Rough figures, taken from calculations and perturbed at random.

Within approximate r2SCAN, the valence band discontinuity ΔE_v (positive if higher in Si) for the interface of Si on Si0.75Ge0.25(001) (remark: the alloy is an ordered stand-in) comes to -0.16 eV.
The entry for the Ge-on-Si(110) heterointerface records the approximate HSE06 valence band discontinuity ΔE_v (positive if higher in Ge) as 0.94 eV.
Our approximate r2SCAN estimate of the valence band discontinuity ΔE_v (positive if higher in GaP) for the heterojunction formed by GaP on (001)-oriented Si is about -0.7 eV.
Density functional theory with approximate HSE06 puts the valence band discontinuity ΔE_v (positive if higher in Si0.5Ge0.5) for the heterojunction formed by Si0.5Ge0.5 on (110)-oriented Si (remark: the alloy is an ordered stand-in) at about 0.30 eV.
[approximate HSE06] The valence band discontinuity ΔE_v (positive if higher in Si0.75Ge0.25) for the heterojunction formed by Si0.75Ge0.25 on (001)-oriented Si (remark: the alloy is an ordered stand-in) is about 0.32 eV.
With the approximate HSE06 functional, the valence band discontinuity ΔE_v (positive if higher in Si0.75Ge0.25) for the interface of Si0.75Ge0.25 on Si(110) (remark: the alloy is an ordered stand-in) works out to about 0.21 eV.
Based on approximate r2SCAN, the valence band discontinuity ΔE_v (positive if higher in Al0.5Ga0.5As) for the interface of Al0.5Ga0.5As grown on (001) GaAs is estimated at about -0.3 eV.
In the approximate r2SCAN description of the interface of Al0.25Ga0.75N on GaN(0001), the valence band discontinuity ΔE_v (positive if higher in Al0.25Ga0.75N) is -0.27 eV.
